Crystal  Symmetry  System  Functional  Remark  Result
amorphous 66.1In2O3-12.5Ga2O3-12.5ZnO-8.9SnO2 (mol%)  -  -  ML-r2SCAN with HSE06's shift  a learned potential made the glass; this method failed a lab check  refractive index at 633 nm 2.114
SrGa3Bi9O19  P63/mmc  -  ML-r2SCAN shifted to the HSE06 gap  -  long-wavelength refractive index 2.25
hexagonal CaPd5As  #180  -  ML-r²SCAN  -  universal anisotropy 0.246
rhombohedral Al2Pt3In2  #160  -  ML-r²SCAN  -  color coordinate L* 79.1
tetragonal Hf2TiPtN  #123  -  ML-r²SCAN  probably metallic, and in good metals electrons carry most of the heat  minimum lattice thermal conductivity 0.98 W m⁻¹ K⁻¹
tetragonal barium zirconate  #140  C on the O site  ML-HSE06  further charges may be stable  (+1/0) CTL below the CBM 1.92 eV
monoclinic Cu2CdGeSeS3  #8  -  ML-HSE06  -  refractive index anisotropy (Δn) 0.096
orthorhombic K2Li4SbAs  #25  -  ML-r2SCAN+rVV10  -  phonon free energy F_ph(600 K) -143 meV/atom
tetragonal Pd4Ag3Ge  #139  -  ML-r²SCAN  -  maximum plasma energy ħω_p 5.79 eV
orthorhombic Cs4AgI3  #65  -  ML-HSE06  -  predicted spin-orbit-corrected direct band-gap energy 2.86 eV
Bi2Se3  C2/m  Sn on Bi's site  ML-r2SCAN+rVV10 with HSE06 band edges  further charges may be stable  (+1/0) CTL below the CBM 0.21 eV
tetragonal BiP2O6F  #132  -  ML-r2SCAN+rVV10 shifted to the HSE06 gap  -  ordinary index n_o at 589 nm (E ⊥ c) 1.76
orthorhombic CsMnCeS3  #63  -  ML-r2SCAN+rVV10  -  total magnetic moment per atom 0.024 μ_B/atom
triclinic C8H6ClNb3O  #2  -  ML-r2SCAN+rVV10  -  universal anisotropy 5.0
tetragonal CuCrZrS4  #91  -  ML-r2SCAN shifted to the HSE06 gap  -  static electronic birefringence 0.040
cubic Al6NiPd2O12  #225  at 300 K  ML-r²SCAN  -  κ_L at 100 nm grain size 9.5 W m⁻¹ K⁻¹